Surrogate-model predictions

We ran surrogate r2SCAN+rVV10 on Hf5Ge3(10-10) (P6_3/mcm)/KErTe2(10-14) (R-3m) (remark: this method failed a lab check: work of separation) and found that its interface separation energy is 1.56 J/m2.
When Sn(100) (I4_1/amd)/ZrN(100) (Fm-3m) is calculated with surrogate r2SCAN+rVV10, the interface separation energy is 1.42 J/m2.
We ran surrogate r2SCAN+rVV10 on ZrRu(111) (Pm-3m)/HoTl(111) (Pm-3m) and found that its interface separation energy is 3.42 J/m2.
When K(111) (Im-3m)/Ti2O(0001) (P-3m1) is calculated with surrogate r2SCAN+rVV10, the interface separation energy is 1.26 J/m2.
When P4/mmm Sr2Nb5O9(001) on Fm-3m Ag(111) is calculated with surrogate r2SCAN+rVV10, the interface separation energy is 1.15 J/m2.
We ran surrogate r2SCAN+rVV10 on Tc(0001) (P6_3/mmc)/Ca2Al2O5(010) (Ima2) (remark: this method failed a lab check: work of separation) and found that its interface separation energy is 1.73 J/m2.
We ran surrogate r2SCAN+rVV10 on Cmcm Pd3Te2(010) on Pnnm NiSb2(010) and found that its interface separation energy is 1.71 J/m2.
When HfH2(101) (I4/mmm)/Pt2Ge3(001) (Pnma) is calculated with surrogate r2SCAN+rVV10, the interface separation energy is 2.38 J/m2.
When ScNi2(111) (Fd-3m)/CdSiAs2(110) (I-42d) is calculated with surrogate r2SCAN+rVV10 (remark: this method failed a lab check: work of separation), the interface separation energy is 2.46 J/m2.
We ran surrogate r2SCAN+rVV10 on P-3m1 Sb2Te(0001) on P6/mmm SrAg5(10-10) and found that its interface separation energy is 1.1 J/m2.
We ran surrogate r2SCAN+rVV10 on SrMg2As2(10-11) (P-3m1)/Na2Te(110) (Fm-3m) and found that its interface separation energy is 0.46 J/m2.
When zinc blende-structured BN(110) with a Pt3Sn(111) overlayer is calculated with surrogate r2SCAN+rVV10 (remark: this method failed its lab check), the work of interfacial separation per unit area is 1.04 J/m2.
We ran surrogate r2SCAN+rVV10 on Mg(10-11) (P6_3/mmc)/SrAg5(0001) (P6/mmm) and found that its interface separation energy is 1.93 J/m2.
We ran surrogate r2SCAN+rVV10 on La2BiO2(103) (I4/mmm)/Na3Sb(10-10) (P6_3/mmc) (remark: this method failed a lab check: work of separation) and found that its interface separation energy is 0.64 J/m2.
When HfC(100) (Fm-3m)/MgSiN2(100) (Pna2_1) is calculated with surrogate r2SCAN+rVV10 (remark: this method failed a lab check: work of separation), the interface separation energy is 1.58 J/m2.
When Pbam Ru5Si3(010) on P63mc AlN(10-10) is calculated with surrogate r2SCAN+rVV10 (remark: this method failed a lab check: work of separation), the interface separation energy is 2.37 J/m2.